Estimates, from a fitted model

# ML-estimated formation enthalpy [eV/atom]; ML-estimated rigidity modulus [GPa]; ML-estimated characteristic Debye temperature [K]; ML-estimated coefficient of linear thermal expansion [ppm/K]; ML-estimated atomic volume [Å^3]
YFeAl | -0.35 45 348 12.5 18.7
Rb2KPrBr6 | -2.12 6.6 131 33.8 39
SrC (strontium monocarbide) | -0.17 16 240 16.4 25
S5O | -0.28 6.4 193 26.8 24
Ni2Ge | -0.31 49 339 14.7 11.6
Rb2Co2NiO5 | -1.45 24 278 16.9 15.3
RuGe2 | -0.27 90 444 10.5 15.3
Ni2N2 | 0.13 90 523 9.8 8.9